Estimates, from a fitted model

ML-estimated thermionic work function [electronvolts]:
cubic La0.52Ca0.48B6 (space group Pm-3m) | 2.72
TlBi0.92Sb0.08Te2 | 4.77
Mn0.99Sc0.01 | 4.08
CuMn | 4.35
Ti0.98Hf0.02C0.96 | 4.39
rhombohedral Hf0.85Ge0.15Se2 (space group R3m) | 5.38
CoFe10 | 4.37
Ge2C5 | 5.09
Eu0.87Pr0.13B6 | 3.41
CH6NGeI3 | 4.76
GdTlSnP2Se8 | 4.92
Eu5Si4 | 2.90
B2H | 4.93
BiSeCl | 5.16
Sc0.06Y0.94B5.87 | 5.11
MnGeTeSe2 | 4.88
IrMg | 3.86
La2W | 2.93
Sb0.08Bi1.92Se1.15Te1.85 | 5.08
GdMg9N7 | 3.85
La0.41Sr0.59B6 | 2.59
Mn0.94Ir0.06B6.09 | 4.89
Sn2Sb2Te5 | 4.97
Rb2HgBr4 | 4.59
SnPbSe2 | 4.64
CrSnS4 | 4.93
SrZnSi | 2.91
Mn2.6Lu0.4Co | 4.00
EuTaB8 | 3.62
ScB3 | 4.27
DyZrBi | 2.78
CuAsS2 | 4.99